Output of a DFT surrogate for real and hypothetical materials

Q: What does ML-r2SCAN meta-GGA give for osmium in platinum at 600 K?
A: The free energy of segregation to grain boundaries is 0.0 eV.

Task: estimate the ML-r2SCAN meta-GGA result for chromium in gold at 600 K.
Answer: free energy of segregation to grain boundaries -0.1 eV

Q: What does ML-r2SCAN meta-GGA give for magnesium in tantalum at 850 K?
A: The free energy of segregation to grain boundaries is -0.6 eV.

Task: estimate the ML-r2SCAN meta-GGA result for tin in molybdenum at 450 K.
Answer: free energy of segregation to grain boundaries -0.9 eV

Q: What does ML-r2SCAN meta-GGA give for osmium in gold at 550 K?
A: The free energy of segregation to grain boundaries is -0.1 eV.

Task: estimate the ML-r2SCAN meta-GGA result for tin in aluminum at 700 K.
Answer: free energy of segregation to grain boundaries -0.7 eV

Q: What does ML-r2SCAN meta-GGA give for lithium in tantalum at 850 K?
A: The free energy of segregation to grain boundaries is -0.9 eV.

Task: estimate the ML-r2SCAN meta-GGA result for rhenium in molybdenum at 850 K.
Answer: free energy of segregation to grain boundaries -0.3 eV

Task: estimate the ML-r2SCAN meta-GGA result for P in hcp Co at 550 K.
Answer: free energy of segregation to grain boundaries -0.8 eV

Task: estimate the ML-r2SCAN meta-GGA result for zirconium in silver at 600 K.
Answer: free energy of segregation to grain boundaries -0.1 eV

Q: What does ML-r2SCAN meta-GGA give for tin in copper at 700 K?
A: The free energy of segregation to grain boundaries is -0.6 eV.

Q: What does ML-r2SCAN meta-GGA give for indium in cobalt at 650 K?
A: The free energy of segregation to grain boundaries is -0.7 eV.

Q: What does ML-r2SCAN meta-GGA give for Rh in Ni at 800 K?
A: The free energy of segregation to grain boundaries is -0.2 eV.

Q: What does ML-r2SCAN meta-GGA give for Cd in Ti at 800 K?
A: The free energy of segregation to grain boundaries is -0.3 eV.

Task: estimate the ML-r2SCAN meta-GGA result for arsenic in titanium at 450 K.
Answer: free energy of segregation to grain boundaries -0.5 eV

Q: What does ML-r2SCAN meta-GGA give for arsenic in copper at 500 K?
A: The free energy of segregation to grain boundaries is -0.6 eV.

Q: What does ML-r2SCAN meta-GGA give for S in Pd at 750 K?
A: The free energy of segregation to grain boundaries is -1.0 eV.

Q: What does ML-r2SCAN meta-GGA give for fluorine in rhodium at 900 K?
A: The free energy of segregation to grain boundaries is -1.3 eV.

Q: What does ML-r2SCAN meta-GGA give for yttrium in platinum at 400 K?
A: The free energy of segregation to grain boundaries is -0.8 eV.

Q: What does ML-r2SCAN meta-GGA give for bismuth in rhodium at 550 K?
A: The free energy of segregation to grain boundaries is -0.9 eV.

Task: estimate the ML-r2SCAN meta-GGA result for strontium in cobalt at 600 K.
Answer: free energy of segregation to grain boundaries -2.0 eV

Q: What does ML-r2SCAN meta-GGA give for rhenium in copper at 700 K?
A: The free energy of segregation to grain boundaries is -0.3 eV.

Task: estimate the ML-r2SCAN meta-GGA result for O in Ru at 900 K.
Answer: free energy of segregation to grain boundaries -1.4 eV

Task: estimate the ML-r2SCAN meta-GGA result for phosphorus in aluminum at 900 K.
Answer: free energy of segregation to grain boundaries -0.6 eV